Estimates from a network trained on simulations for known or invented materials (not first-principles results):

| Compound | Symmetry | System | Functional | Result |
|---|---|---|---|---|
| K2S | #225 | evaluated at temperature T = 300 K | ML-DFT-r2SCAN | isotopically pure lattice thermal conductivity 4.4 W/m-K |
| CoLi3N2 | #72 | evaluated at temperature T = 300 K | ML-DFT-r2SCAN | isotopically pure lattice thermal conductivity 10.5 W/m-K |
| Ag2AlS4Sr(001) slab | #23 | - | ML-DFT-r2SCAN | workfunction 5.31 eV |
| Cr2NiO6Ti | #146 | - | ML-r²SCAN+U | shear modulus of elasticity 108 GPa |